Estimated by a model fitted to DFT

| crystal | functional | remark | work of separation per unit area [J/m²] |
|---|---|---|---|
| film of TaB (001) on BaS (100) | ML-estimated r2SCAN+rVV10 | this method failed a lab check: work of separation | 1.67 |